Surrogate-model predictions

crystal; space group; system; method; remark; result
β-Ga2O3; -; indium-yttrium pair (In_Ga–Y_Ga); estimated hybrid DFT (HSE06); -; association energy (neutral defects, positive = bound) -0.02 eV
rutile TiO2; P42/mnm; La on Ti's site next to W on Ti's site; ML-hybrid DFT (HSE06); shallow levels aren't counted; (+2/+1) defect level below the bottom of the conduction band 3.01 eV
α-quartz SiO2; -; silicon-zirconium pair (Si_O–Zr_Si); surrogate hybrid DFT (HSE06); -; association energy (E_F at the VBM, positive = bound) 4.2 eV
alpha-Al2O3; R-3c; Be on Al's site next to interstitial F; surrogate hybrid DFT (HSE06); -; association energy (neutral defects, positive = bound) 1.38 eV
Si; -; platinum-iron pair (Pt_Si–Fe_i); ML-predicted hybrid DFT (HSE06); shallow levels aren't counted; (+1/0) defect level above the top of the valence band 0.46 eV
zinc-blende InP; F-43m; Hf on In's site next to interstitial H; ML-estimated hybrid DFT (HSE06); shallow levels aren't counted; (+2/0) defect level above the top of the valence band 0.81 eV
monoclinic HfO2; P21/c; C on O's site next to Fe on Hf's site; ML-predicted hybrid DFT (HSE06); -; association energy (C_O⁺⁶ + Fe_Hf⁻¹ -> (C_O–Fe_Hf)⁺⁵, positive = bound) 2.2 eV
GaAs; -; barium-copper pair (Ba_Ga–Cu_Ga); ML-predicted hybrid DFT (HSE06); shallow levels aren't counted; (-1/-2) defect level above the top of the valence band 0.75 eV
zircon (ZrSiO4); -; magnesium-cobalt pair (Mg_Zr–Co_i); ML-predicted hybrid DFT (HSE06); -; association energy (neutral defects, positive = bound) 8.67 eV
CuAu-type In0.5Ga0.5As; -; zinc-nickel pair (Zn_Ga–Ni_i), alloy with ordered site occupancy; ML-estimated hybrid DFT (HSE06); shallow levels aren't counted; (+1/0) defect level below the bottom of the conduction band 0.26 eV
zincblende Si0.5Ge0.5; F-43m, cubic; fluorine-antimony pair (F_Ge–Sb_Si), alloy with ordered site occupancy; surrogate hybrid DFT (HSE06); -; association energy (F_Ge⁻¹ + Sb_Si⁺¹ -> (F_Ge–Sb_Si)⁰, positive = bound) 1.65 eV
4H-SiC; P63mc; Ge on Si's site next to Zn on Si's site; ML-predicted hybrid DFT (HSE06); shallow levels aren't counted; (-1/-2) defect level below the bottom of the conduction band 2.04 eV
monoclinic ZrO2; P21/c; Ba on Zr's site next to N on O's site; ML-predicted hybrid DFT (HSE06); -; association energy (Ba_Zr⁻² + N_O⁻¹ -> (Ba_Zr–N_O)⁻³, positive = bound) -0.72 eV
GaN; -; Ge_i migration, neutral charge state; surrogate DFT (r2SCAN); -; migration barrier 1.11 eV
Ge; -; Re_i migration, 1- charge state; ML-DFT (r2SCAN); -; migration barrier 1.03 eV
ordered Hf0.5Zr0.5O2; Pc, monoclinic; zinc-zinc pair (Zn_Zr–Zn_Zr), alloy with ordered site occupancy; ML-hybrid DFT (HSE06); -; association energy (Zn_Zr⁻¹ + Zn_Zr⁰ -> (Zn_Zr–Zn_Zr)⁻¹, positive = bound) 1.11 eV
wurtzite AlN; P63mc; B on Al's site next to Cl on N's site; ML-hybrid DFT (HSE06); -; association energy (B_Al⁰ + Cl_N⁰ -> (B_Al–Cl_N)⁰, positive = bound) 1.57 eV
bixbyite In2O3; -; lanthanum-fluorine pair (La_In–F_i); ML-predicted hybrid DFT (HSE06); -; association energy (La_In⁺¹ + F_i⁰ -> (La_In–F_i)⁺¹, positive = bound) 0.75 eV
hexagonal La2O3; -; oxygen-vacancy-assisted migration of oxygen-site gallium, 1- charge state; ML-DFT (r2SCAN); -; migration barrier 2.63 eV
GaP; -; beryllium-lithium pair (Be_Ga–Li_Ga); estimated hybrid DFT (HSE06); shallow levels aren't counted; (-1/-2) defect level above the top of the valence band 0.5 eV
BN; F-43m, cubic; arsenic-oxygen pair (As_B–O_N); surrogate hybrid DFT (HSE06); -; association energy (As_B⁰ + O_N⁻¹ -> (As_B–O_N)⁻¹, positive = bound) 3.6 eV
cubic Y2O3; Ia-3, cubic; calcium-molybdenum pair (Ca_Y–Mo_Y); ML-predicted hybrid DFT (HSE06); shallow levels aren't counted; (+2/+1) defect level above the top of the valence band 2.07 eV
2H-WS2; -; titanium-fluorine pair (Ti_W–F_i); ML-estimated hybrid DFT (HSE06); -; association energy (Ti_W⁰ + F_i⁻¹ -> (Ti_W–F_i)⁻¹, positive = bound) 0.39 eV
wurtzite ZnO; P63mc; S on O's site next to Ti on Zn's site; estimated hybrid DFT (HSE06); shallow levels aren't counted; (+2/+1) defect level above the top of the valence band 2.19 eV